Neural-network predictions for materials that may not exist (not simulated directly).

At the ML-r2SCAN level, Ba4HgIn2 (No. 125) shows a hyperbolic bandwidth of 0.000 eV.
At the ML-r2SCAN level, GeN2SiTi4 (No. 187) shows a hyperbolic bandwidth of 0.000 eV.
At the ML-r2SCAN level, Nb4Sn2Ta5 (No. 2) shows a hyperbolic bandwidth of 0.000 eV.
At the ML-r2SCAN level, Au14GaSb3Sr4Zn (No. 10) shows a hyperbolic bandwidth of 0.000 eV.
According to ML-r2SCAN, AuBa2Cd5 (No. 38) has a hyperbolic bandwidth of 0.000 eV.
At the ML-r2SCAN level, CaLaNi2Zn4 (I212121) shows a hyperbolic bandwidth of 0.000 eV.
At the ML-r2SCAN level, AuCTiZr2 (No. 123) shows a hyperbolic bandwidth of 0.000 eV.
At the ML-r2SCAN level, Ag3Ge2Hf2Sn6Ti9 (No. 166) shows a hyperbolic bandwidth of 0.000 eV.
According to ML-r2SCAN+rVV10, Sr2PtRhGe2 (Ibam) has a hyperbolic bandwidth of 0.000 eV.
According to ML-r2SCAN, Mg2Nb5PtRh2 (No. 127) has a hyperbolic bandwidth of 0.000 eV.
According to ML-r2SCAN, Ca5Fe6 (No. 71) has a hyperbolic bandwidth of 0.000 eV.
According to ML-r2SCAN, Al4Pt2AgTe (Pnma) has a hyperbolic bandwidth of 0.001 eV.
At the ML-r2SCAN level, Y8PdBa2 (C2/m) shows a hyperbolic bandwidth of 0.000 eV.
According to ML-r2SCAN, Ba3GaO5Sr3 (No. 71) has a hyperbolic bandwidth of 0.340 eV.
At the ML-r2SCAN+rVV10 level, Ca2Te3Y (No. 164) shows a hyperbolic bandwidth of 0.493 eV.
According to ML-r2SCAN, Co3Cu2Ho (No. 191) has a hyperbolic bandwidth of 0.000 eV.
At the ML-r2SCAN level, Co2La3Pt9 (No. 71) shows a hyperbolic bandwidth of 0.000 eV.
At the ML-r2SCAN level, Ir2CoPb (P4/mmm) shows a hyperbolic bandwidth of 0.000 eV.
According to ML-r2SCAN, AlIrMnNi (No. 119) has a hyperbolic bandwidth of 0.000 eV.
According to ML-r2SCAN, C2Sc4SeSn (No. 187) has a hyperbolic bandwidth of 0.409 eV.
At the ML-r2SCAN level, Ba2Ni5Pt5 (No. 47) shows a hyperbolic bandwidth of 0.000 eV.
At the ML-r2SCAN level, Ca2N3Ni4P (No. 115) shows a hyperbolic bandwidth of 0.000 eV.
According to ML-r2SCAN, Ba2NZn3 (No. 69) has a hyperbolic bandwidth of 0.000 eV.
At the ML-r2SCAN level, SrMgTiIr2 (P3m1) shows a hyperbolic bandwidth of 0.000 eV.